Estimates for ideal, clean interfaces

## film of Ru(101̄0) on SrCN₂(112̄0)
ML-r2SCAN+rVV10 results
remark: this method failed a lab check: work of separation
work of separation: 1.25 J/m²

## Fm-3m YH2(110) on P6/mmm ZrB2(11-20)
ML-r2SCAN+rVV10 results
work of separation: 2.11 J/m²

## Pm-3m ThRh3(100) on Fd-3m Ti2C(100)
ML-r2SCAN+rVV10 results
work of separation: 4.47 J/m²

## Ce(001) on a CaWO₄(001) substrate
ML-r2SCAN+rVV10 results
remark: this method failed a lab check: a work of adhesion's change between two substrates
work of separation: 1.43 J/m²

## film of Cu₃VS₄(110) on CuCl(110)
ML-r2SCAN+rVV10 results
work of separation: 0.63 J/m²

## Ca(111) on a VN(110) substrate
ML-r2SCAN+rVV10 results
remark: this method has passed no lab check, and failed one on pairs that react
work of separation: 2.64 J/m²

## film of Mo₃Ge(100) on TaS₃(102̄)
ML-r2SCAN+rVV10 results
work of separation: 2.25 J/m²

## film of NbTe₂(201̄) on LaNbO₄(221̄)
ML-r2SCAN+rVV10 results
remark: this method failed a lab check: work of separation
work of separation: 0.45 J/m²